Approximate values: calculated results with some random noise added.

The short answer is that the approximate r2SCAN (Ansatz, on VASP's structure) segregation energy E$_{seg}$ from the bulk for substitutional Sb on Si site 1 (2 Pt and 2 Si neighbors) in layer 1 of the a-Pt$_{0.50}$Si$_{0.50}$/Si interface (sample 2) is -1.0 eV.
If you need the ε(−/2+) − E$_{v}$ for a nitrogen-on-oxygen substitution neighboring a silicon-on-zirconium substitution in monoclinic zirconium dioxide (P2$_{1}$/c, No. 14), approximate r2SCAN gives 1.38 eV.
Result for an oxygen-on-carbon substitution neighboring a sulfur-on-carbon substitution in 4H-silicon carbide (P6$_{3}$mc, No. 186), approximate HSE06 level, E$_{c}$ − ε(+/2+): about 0.0 eV.
The approximate HSE06 ε(3−/−) − E$_{v}$ for a germanium-on-silicon substitution neighboring a titanium-on-silicon substitution in beta-silicon nitride (P6$_{3}$/m, No. 176) (remark: Ge_Si–Ti_Si(-3) has rearranged away from the named sites; some electrons of Ge_Si–Ti_Si(-3) may be the host's own) is about 4.87 eV.
With exchange and correlation described by approximate HSE06, the pairing energy (energy cost of separating the pair) for neutral pair from neutral constituents for a tin-on-hafnium substitution neighboring an yttrium-on-hafnium substitution in monoclinic hafnia is about -0.06 eV.
Estimated band offset shift (In$_{0.5}$Ga$_{0.5}$As − InP) for Cl_i at the In$_{0.5}$Ga$_{0.5}$As/InP(001) heterointerface (1.43×10¹⁴ per cm²) (remark: a nearly equal site gives another shift) (approximate r2SCAN): about -0.12 eV.
The approximate r2SCAN (VASP, relaxed, force limit: 0.01) functional places the segregation energy E$_{seg}$ from the bulk for As for Si in plane 1 (site 1, with 4 Si as neighbours) at a contact of amorphous Y0.33Si0.67 on Si, sample 4 at about -0.7 eV.
What does approximate r2SCAN+rVV10 with HSE06 band edges give for the VBO (PtSe$_{2}$ relative to GaS) of a GaS/PtSe$_{2}$ heterobilayer (remark: this method failed a lab check: barrier for holes)? 0.9 eV.
According to approximate HSE06, the pairing energy (energy cost of separating the pair) for E$_{F}$ = E$_{v}$ + E$_{g}$/2 for a substitutional nitrogen atom neighboring a substitutional phosphorus atom in carbon (C) (Fd$\bar{3}$m, No. 227) equals about 0.07 eV.
Question: For a nitrogen-on-oxygen substitution neighboring a missing oxygen atom in theta-aluminum oxide, what is the pairing energy (energy cost of separating the pair) for neutral pair from neutral constituents in approximate HSE06? Answer: about 1.7 eV.
For migration of the P$_\text{N}$–v$_\text{N}$ pair in boron nitride (BN) (F$\bar{4}$3m, No. 216, zinc-blende, charge state +1), approximate r2SCAN gives the maximum E$_{saddle}$ among steps that move the dopant as 5.15 eV.
The short answer is that the approximate HSE06 metastable E$_{c}$ − ε(+/2+) for a sulfur-on-oxygen substitution neighboring an yttrium-on-hafnium substitution in monoclinic hafnia (remark: a level of S_O–Y_Hf may be missing) is about 3.9 eV.
Method: approximate r2SCAN; property: pairing energy (energy cost of separating the pair) for (Mg$_\text{C}$–Si$_\text{C}$)$^{-}$ formed from Mg$_\text{C}^{-}$ + Si$_\text{C}^{0}$; structure: a substitutional magnesium atom neighboring a substitutional silicon atom in diamond (carbon); value: 0.52 eV.
The VBO (Si relative to Si$_{0.75}$Ge$_{0.25}$) obtained with approximate HSE06 for the interface of Si on Si0.75Ge0.25(001) (remark: the alloy is an ordered stand-in) is about -0.1 eV.
Entry for hydrogen in an interstitial position in romarchite (stannous oxide) (remark: at or just beyond a band edge in HSE06): approximate r2SCAN ε(−/+) − E$_{v}$ = about 0.2 eV.
With exchange and correlation described by approximate HSE06, the energy to transfer the dopant from the GaAs interior to the interface for H_i at the AlAs/GaAs(001) heterointerface (1.56×10¹⁴ per cm²) (remark: a nearly equal site gives another shift) is -0.1 eV.
The approximate r2SCAN pairing energy (energy cost of separating the pair) for (C$_\text{Ga}$–Ca$_\text{Ga}$)$^{+}$ formed from C$_\text{Ga}^{+}$ + Ca$_\text{Ga}^{0}$ for a carbon-on-gallium substitution neighboring a calcium-on-gallium substitution in gallium(III) nitride (GaN) is 2.1 eV.
